# ML estimates for real and hypothetical materials

Compound  Space group  System  Functional  Result
Ca2LaO6Sb  Fmmm, #69  -  ML-r²SCAN  vibrational free energy (100 K) 57.6 meV/atom
Co2Fe8RhRu4V5  P2/m, #10  -  ML-r²SCAN  resistivity times mean free path along best axis 12.8 ×10⁻¹⁶ Ω m²
P2Rh8Sr4Ti  C2/c, #15  -  ML-r²SCAN  interband ε2 (5 eV) 6.12
Sr-Pt-Zn-Ga compound Sr2Pt4Zn3Ga  P-4m2, #115  -  ML-r²SCAN  width of hyperbolic range 0.000 eV
cesium sodium gallium phosphide CsNa8Ga3P6  Fmm2, #42  -  ML-r²SCAN  electron mass (along c) 0.34 m_e
sodium copper indium telluride Na2CuInTe3  P21/c, #14  -  ML-r²SCAN  vibrational free energy (600 K) -235 meV/atom
ordered Mg1.5Zn0.5V2Ag  P21/c, #14  -  ML-r²SCAN  states at Fermi level 0.494 per eV per atom
BaNi4O8  R-3m  -  ML-r2SCAN+U  bulk over shear modulus 2.10
zirconium strontium telluride Zr6SrTe  Pm-3, #200  -  ML-r²SCAN  lowest plasmon 15.3 eV
Cs5Mg8Zn12As5P10  P-1  at 300 K  ML-r²SCAN  lattice thermal conductivity (c) 1.01 W/(m K)
scandium gallium gold sulfide Sc6GaAu2S3  P63/mmc, #194  -  ML-r²SCAN  daylight through a 10 nm film 39.7 %
O18SiSn4Te6  Pcca, #54  -  ML-r2SCAN+rVV10  magnetic moment 0.000 μB per atom
AsBe2O7P  Cm, #8  -  ML-HSE06  estimated least direct gap 6.61 eV
AuI4KO12  P1, #1  at a temperature of 300 K  ML-r²SCAN  median free path (heat carriers) 10.9 nm
yttrium silver silicide YAg9Si3  C2/m, #12  -  ML-r²SCAN  permittivity at 633 nm (ε1) -6.6
CsSnBrCl2  I4/mcm  -  ML-HSE06  estimated least direct gap with spin-orbit coupling 1.06 eV